{"formula": "Ta6Cu2Sb6C13", "sg": "P42/mmc", "xc": "ML-r2SCAN+rVV10", "Im ε_inter at ħω = 3 eV": 11.9}
{"formula": "Sr4MnFe3S12", "sg": "Im-3m", "xc": "ML-r2SCAN+U", "Im ε_inter at ħω = 3 eV": 7.63}
{"formula": "AgNiPdSi2", "sg": "I-4m2", "xc": "ML-r²SCAN", "stiffness matrix element C13 [GPa]": 126}
{"formula": "Na2CuSnP11Au4", "sg": "P-1", "xc": "ML-HSE06", "estimated direct gap E_g,dir with spin-orbit coupling included [eV]": 1.13}
{"formula": "La8In24PdPt", "sg": "Im-3m", "xc": "ML-r²SCAN", "Im ε_inter at ħω = 3 eV": 10.3}
{"formula": "V4SiSe8", "sg": "F-43m", "xc": "ML-r²SCAN", "transverse acoustic velocity [km/s]": 2.68}
{"formula": "Mg3Si3O8(OH)2", "sg": "P-1", "xc": "ML-r2SCAN + spin-orbit coupling", "r²SCAN energy gap with spin-orbit interaction [eV]": 5.87}
{"formula": "Cu2SiS3", "sg": "Fdd2", "xc": "ML-r²SCAN", "stiffness matrix element C66 [GPa]": 31.9}
{"formula": "Ag4Ni7(PO4)6", "sg": "Cm", "xc": "ML-r2SCAN+U", "highest spin moment in any atom-centred sphere [μ_B]": 1.71}
{"formula": "C17H17N3O2S", "sg": "P21", "xc": "ML-r2SCAN+rVV10", "stiffness matrix element C33 [GPa]": 18}
{"formula": "Rb3Tl3PbO8", "sg": "R-3m", "xc": "ML-r²SCAN", "estimated band gap with SOC [eV]": 1.30}
{"formula": "SrY2Zn6Ni2Ag8", "sg": "P3m1", "xc": "ML-r²SCAN", "resistivity–mean free path product along the best axis [×10⁻¹⁶ Ω m²]": 11.3}
{"formula": "Na2BaNi(PO4)2", "sg": "P-3m1", "xc": "ML-r2SCAN+U shifted to the HSE06 gap", "long-wavelength birefringence": 0.0076}
{"formula": "Ga3TeSO4", "sg": "P4/n", "xc": "ML-r2SCAN+rVV10", "net magnetic moment μ [μB per atom]": 0.000}
{"formula": "CaBi2O4", "sg": "R-3m", "xc": "ML-r2SCAN+rVV10 shifted to the HSE06 gap", "long-wavelength birefringence": 0.121}
{"formula": "C16H16As2O3S", "sg": "P-1", "xc": "ML-r2SCAN+rVV10", "volume per atom [Å³ per atom]": 10.6}